Formula, Space group, Functional, Bulk modulus [GPa]
NbPrO₄, "C2/c, #15", ML-r2SCAN+rVV10, 136
ordered Hf₂V₂Ga₇Si₀.₅Ge₃.₅, "P4mm, #99", ML-r2SCAN meta-GGA, 123
InZn₃Mn₃Na₁₈N₁₂, "P6₃/mcm, #193", ML-r2SCAN meta-GGA, 45.5
Ga₂MgSe₂S₂, "R3̄m, #166", ML-r2SCAN+rVV10, 39.3
AlCl₃, "C2/m, #12", ML-r2SCAN meta-GGA, 17.0
Pt₃PdV₂, "Pmm2, #25", ML-r2SCAN meta-GGA, 227
Zn₃Co₂Ba, "Cmcm, #63", ML-r2SCAN meta-GGA, 65
SrAg10Al2, Fmmm, ML-r2SCAN meta-GGA, 85